Read every value below as a machine-learned estimate of what the stated method would give, not as a calculation or measurement. Some random noise has been added.

The ML-estimated HSE06 number for the neutral-state binding energy of the nearest-neighbour pair of the Li interstitial and the Cu_Mg substitutional defect in rock-salt MgO is about 6.0 eV.
The segregation energy (best interface site versus semiconductor bulk, negative values favour pile-up) for substitutional Se on the Ge site at the interface between Au and Ge(001) (remark: an idealized interface), according to ML-estimated r2SCAN, is about -1.7 eV.
Using ML-estimated HSE06, we find that the pairwise binding energy for an extra Fe atom between lattice sites and Y occupying one Zr site in adjacent positions in the ZrO2 lattice (remark: all defects neutral) is about 5.0 eV.
When the As_Ge substitutional defect at the boundary between Ge(001) and a film of LaRh3 (remark: an idealized interface) is treated with ML-estimated r2SCAN, the solute segregation energy (energy with the dopant at its preferred interface site less that with it in the semiconductor) is -1.1 eV.
Checked the ML-estimated HSE06 pair stabilization energy (energy saved by combining two neutral defects into a neutral complex) for one Hf atom in an interstitial position and Cd on the Zr sublattice on neighbouring sites in monoclinic ZrO2 and got 6.8 eV.
Method: ML-estimated HSE06; property: binding energy of the added interstitial; structure: the Cu_i defect attached to the P4V cluster in silicon (remark: all defects neutral); value: 3.46 eV.
The ML-estimated r2SCAN dopant segregation energy for one Zr atom in an interstitial position at an interface site in the Sc3Si5/SiGe(001) stack (remark: an idealized interface) is -2.8 eV.
In ML-estimated r2SCAN, the interface segregation energy (referenced to the dopant inside the semiconductor, negative if the best interface site attracts it) associated with As on the Si sublattice placed at the NiGe-on-Si(110) interface (remark: an idealized interface) is -0.62 eV.
Estimated relaxed work of separation for Bi(0001)/HfSi2(111) (C49 structure) with 12.3 B atoms per square nanometre between film and substrate (remark: not checked against measurements) (ML-estimated r2SCAN): 0.5 J/m2.
Note on CoAl(110) in contact with TaN(10-10) (tungsten carbide structure) across an interface containing an amount of C equivalent to 2/3 ML (remark: this method has passed no lab check, and failed one on pairs that react): relaxed separation work with ML-estimated r2SCAN+rVV10 is about 1.09 J/m².
Density functional theory with ML-estimated HSE06 puts the pair binding energy (neutral charge states, negative if unbound) for the nearest-neighbour pair of Sb at a site normally held by Ga and Bi substituting for O in β-Ga2O3 at 0.7 eV.
The entry for the MgV complex in Ge with one Zn atom in an interstitial position attached (remark: all defects neutral) records the ML-estimated HSE06 interstitial trapping energy as 2.9 eV.
If you need the complex binding energy (sum of the two neutral formation energies minus that of the neutral pair) for the 1NN complex of the N-on-Si substitution with Se substituting for Si in SiGe, ordered as zinc blende (the real alloy is random), ML-estimated HSE06 gives about 0.7 eV.
Using ML-estimated r2SCAN, we find that the separation energy per unit area (after relaxation, impurity kept on the side that minimizes the energy) for HfSi(111) (FeB structure) coated with Ag(001), with 12.4 Al atoms per square nanometre at the boundary (remark: not checked against measurements) is about 1.93 J/m².
